Machine-learning estimates, not calculations

4H-SiC, S_Si-N_i pair
functional: ML-estimated HSE06
binding energy (positive if they attract) (between neutral defects): 2.15 eV

wurtzite GaN in P63mc, interstitial H adjacent to W on the Ga sublattice
functional: ML-predicted HSE06
association energy for W_Ga(0) + H_i(+1) → W_Ga–H_i(+1): 1.3 eV

Sc2O3 in Ia-3, S migration by the interstitial mechanism, bixbyite, charge 0
functional: surrogate r2SCAN
migration energy: 1.37 eV

Al2O3 in R-3c, Ge_int in the -2 charge state, corundum
functional: estimated r2SCAN
activation energy for migration: 1.73 eV

HfO2 in Pca21, Na_i interstitial beside As on the Hf site
functional: ML-predicted HSE06
remark: shallow levels aren't counted
distance of the +2/0 level below the conduction band: 2.89 eV

tetragonal rutile SnO2, one Co atom in an interstitial position and La occupying one Sn site on neighbouring sites
functional: ML-estimated HSE06
charge-neutral pair binding energy: 2.87 eV

bixbyite In2O3, Nb substituting for In paired with an O atom at an interstitial site
functional: ML-estimated HSE06
remark: shallow levels aren't counted
ε(+2/0) referenced to the valence band edge: 1.63 eV

β-Ga2O3, nearest-neighbour configuration of the S-on-O substitution and an interstitial Cu atom
functional: ML-predicted HSE06
remark: shallow levels aren't counted
thermodynamic +4/+2 level above the valence band: 1 eV